Estimates, from a fitted model

Columns: ML-estimated C33 [GPa]; ML-estimated coefficient of linear thermal expansion [10⁻⁶/K]; ML-estimated room-temperature thermal conductivity [W/mK]
LuPO₃.₈₄S₀.₁₆ is 319, 6.2, 6.0
Cr₂F₁₁ is 41.0, 29.7, 1.4
P4/nmm Sr₀.₉₈Mn₀.₀₂BrF is 53, 24.6, 1.6
Se₀.₂₅Te₀.₇₅O₃ is 190, 11.1, 11
Ta0.01Nb0.99B1.97 is 430, 7.4, 90
Al₀.₃Ga₀.₇F₃ is 145, 20.1, 6.8
F₂ is 11.0, 44.1, 2.3
Sc₂PrP₃O₁₂ is 254, 5.8, 4.6
P6₃/mmc PCu₂ is 208, 17.0, 38
Sm2V2As2O13 is 200, 6.8, 3.2
In₂CsTl₃O₈ is 168, 10.7, 2.5
Ge₀.₈₅O₀.₁₅ is 109, 9.5, 4.7
MgSn2 is 75, 21.2, 30
I4/mmm Ca1.4Sm0.6CoO4 is 245, 11.5, 2.7
CrAsSe₄ is 37.7, 12.8, 2.1
AlCu2 is 198, 17.5, 120
GaVYRbO₆ is 156, 10.3, 2.2
R-3m Ba2CBrN2 is 56, 16.5, 2.0
PRhO₄ is 130, 7.5, 12
BeSrF₄ is 107, 16.4, 2.9
LaAgSe₂ is 79, 14.8, 0.9